{"formula": "crystalline Au3Ir on a HfSiO4 substrate", "xc": "ML-r²SCAN", "remark": "a learned potential made the glass", "unrelaxed work of separation [J m-2]": 0.46}
{"formula": "TiZn on an Al2O3 substrate", "xc": "ML-r²SCAN", "remark": "a learned potential made the glass", "unrelaxed work of separation [J m-2]": 1.82}
{"formula": "Au3Lu on amorphous ZrO2", "xc": "ML-r²SCAN", "remark": "a learned potential made the glass", "unrelaxed work of separation [J m-2]": 2.07}
{"formula": "crystalline Hf3YN4 on a HfO2 substrate", "xc": "ML-r²SCAN", "remark": "a learned potential made the glass", "unrelaxed work of separation [J m-2]": 2.62}
{"formula": "CuW on an Al2O3 substrate, interfacial oxygen 4.5 nm⁻²", "xc": "ML-r²SCAN", "remark": "a learned potential made the glass", "unrelaxed work of separation [J m-2]": 2.19}
{"formula": "crystalline MoNb on a HfO2 substrate, interfacial oxygen 4.5 nm⁻²", "xc": "ML-r²SCAN", "remark": "a learned potential made the glass", "unrelaxed work of separation [J m-2]": 2.86}
{"formula": "BaTa on a HfO2 substrate, interfacial oxygen 2 nm⁻²", "xc": "ML-r²SCAN", "remark": "a learned potential made the glass", "unrelaxed work of separation [J m-2]": 2.52}
{"formula": "Pt3Ta on a SiO2 substrate", "xc": "ML-r²SCAN", "remark": "a learned potential made the glass", "unrelaxed work of separation [J m-2]": 0.63}
{"formula": "largely disordered Y3Ti on amorphous Al2O3", "xc": "ML-r²SCAN", "remark": "a learned potential made the glass", "unrelaxed work of separation [J m-2]": 4.51}
{"formula": "PtW on a HfSiO4 substrate", "xc": "ML-r²SCAN", "remark": "a learned potential made the glass", "unrelaxed work of separation [J m-2]": 1.15}
{"formula": "BiMg on amorphous Al2O3", "xc": "ML-r²SCAN", "remark": "a learned potential made the glass", "unrelaxed work of separation [J m-2]": 1.32}
{"formula": "IrPt on an Al2O3 substrate, interfacial oxygen 2 nm⁻²", "xc": "ML-r²SCAN", "remark": "a learned potential made the glass", "unrelaxed work of separation [J m-2]": 1.54}